Machine-learning estimates, not calculations

According to ML-predicted r2SCAN+rVV10, Co2AlSi2(11-20) (P-3m1) grown on YbPd(110) (Pm-3m) has a work of separation of 2.86 J/m².
According to ML-predicted r2SCAN+rVV10, HfO2(001) (P42/nmc) grown on CaTe(100) (Fm-3m) has a work of separation of 0.62 J/m².
According to ML-predicted r2SCAN+rVV10, PdAs2(111) (Pa-3) grown on Ga2O3(0001) (R-3c) (remark: this method failed a lab check: work of separation) has a work of separation of 1.18 J/m².
At the ML-predicted r2SCAN+rVV10 level, Nb5Ge3(110) (I4/mcm) grown on AlInAs2(112) (P-4m2) [zincblende (110)] (remark: this method failed a lab check: work of separation) shows a work of separation of 2.17 J/m².
At the ML-predicted r2SCAN+rVV10 level, the interface between Tl(0001) and O-terminated delafossite-type PtCoO2(01−11) (remark: this method has passed no lab check, and failed one on pairs that react) shows a work of separation of 1.64 J/m².
At the ML-predicted r2SCAN+rVV10 level, Ba4As2O(110) (I4/mmm) grown on NaF(100) (Fm-3m) shows a work of separation of 0.26 J/m².
According to ML-predicted r2SCAN+rVV10, V8N(100) (P42/mnm) grown on CuGaTe2(110) (I-42d) (remark: this method failed a lab check: work of separation) has a work of separation of 2.71 J/m².
At the ML-predicted r2SCAN+rVV10 level, Fm-3m TiC(100) on Fm-3m PbTe(100) (remark: this method failed a lab check: work of separation) shows a work of separation of 0.72 J/m².
According to ML-predicted r2SCAN+rVV10, F-43m BeTe(110) on Pnma LaGaO3(001) has a work of separation of 1.76 J/m².
At the ML-predicted r2SCAN+rVV10 level, P-6m2 WC(11-20) on P63/mmc Zr(10-10) shows a work of separation of 5.66 J/m².
According to ML-predicted r2SCAN+rVV10, TmAu(111) (Pm-3m) grown on ZnTe(111)B (F-43m) (remark: this method failed a lab check: work of separation) has a work of separation of 1.71 J/m².
According to ML-predicted r2SCAN+rVV10, Al(100) (Fm-3m) grown on Cu2GeTe3(010) (Imm2) has a work of separation of 0.98 J/m².
At the ML-predicted r2SCAN+rVV10 level, Pd(001) on PbWO4(101) (scheelite structure) (remark: this method failed a lab check: a work of adhesion's change between two substrates) shows a work of separation of 0.91 J/m².
According to ML-predicted r2SCAN+rVV10, C2/m Hf2Te(001) on Pm-3m YMg(100) has a work of separation of 1.66 J/m².
According to ML-predicted r2SCAN+rVV10, BN(110) (F-43m) grown on Xe(110) (Fm-3m) has a work of separation of 0.18 J/m².
At the ML-predicted r2SCAN+rVV10 level, YPo(100) (Fm-3m) grown on LaMg3(111) (Fm-3m) shows a work of separation of 0.95 J/m².